Calculated results with some random noise added

| Formula | Symmetry | System | Theory | Remark | Result |
|---|---|---|---|---|---|
| monoclinic HfO2 | P21/c | vanadium hopping between interstitial positions, doubly positive, unpaired electrons: 3 | approximate r²SCAN | - | Em along [1 0 1] 2.66 eV |
| wurtzite GaN | P63mc | Mn on the Ga sublattice as a nearest neighbour of one H atom in an interstitial position | approximate HSE06 | - | binding energy (attraction positive) for Mn_Ga(0) + H_i(+1) → Mn_Ga–H_i(+1) 0.7 eV |
| HfSiO4 | I41/amd | Ti substituting for Hf beside N substituting for O | approximate HSE06 | - | fixed-charge binding energy for N_O(+3) + Ti_Hf(0) → N_O–Ti_Hf(+3) 1.77 eV |
| zinc-blende CdTe | - | As on Te's site | approximate HSE06 | the host may rearrange around As_Te(+1) | ε(+1/-1) above the valence band maximum -0.14 eV |
| β-Si3N4 | - | vacant Si site | approximate HSE06 | v_Si(-4) may not be converged; v_Si can rearrange into a lower defect | transition level above valence band (-3/-4) 3.28 eV |
| bulk 2H-MoS2 | - | Cl on S moving with a neighbouring V_S carrying total charge +1 | approximate r2SCAN | In r2SCAN, at the highest saddle, a mostly empty level lies below the host's valence edge, so the defect may not quite hold this charge there | migration barrier (within the (0 0 1) plane) 2.19 eV |
| zinc-blende GaP | F-43m | single Zn atom replacing Ga adjacent to Si occupying one Ga site | approximate HSE06 | - | binding energy (positive if they attract) (Si_Ga(+1) + Zn_Ga(-1) → Si_Ga–Zn_Ga(0)) 0.2 eV |
| fcc Rh | - | Au_Rh with a neighbouring V_Rh | approximate r2SCAN | - | diffusion barrier (in all three dimensions) 1.5 eV |
| cubic InP | F-43m | S replacing a P atom paired with Se substituting for P | approximate HSE06 | - | binding energy of the pair in charge state +2 0.21 eV |
| bixbyite In2O3 | - | Mo on In's site next to N on O's site | approximate HSE06 | - | neutral-state association energy 2.05 eV |
| C-type Y2O3 | - | Hf on Y's site next to a vacancy of O | approximate HSE06 | at or just beyond a band edge in HSE06 | E(-2/-3) − E_VBM 5.92 eV |
| orthorhombic Si2N2O | - | Cu on interstitial sites in the +1 charge state | approximate r2SCAN | - | energy barrier for diffusion (excluding formation) (along [0 0 1]) 0.12 eV |